Machine-learning estimates, not calculations

Within surrogate r2SCAN+rVV10, F-43m CdSe(111)A on Fm-3m Mg2Ge(111) is found to have a work of separation (WoS) of 1.13 J/m^2.
Within surrogate r2SCAN+rVV10, a film of YbHg(100) on RhTe(10-11) is found to have a work of separation (WoS) of 2.64 J/m^2.
Mg(0001) on C(110) (diamond structure) was studied in surrogate r2SCAN+rVV10 (remark: this method failed its lab check), where its interfacial cleavage energy equals 2.89 J/m^2.
P63/mmc Lu(0001) on I-42d AgAlTe2(110) was studied in surrogate r2SCAN+rVV10 (remark: this method failed a lab check: work of separation), where its work of separation (WoS) equals 1.96 J/m^2.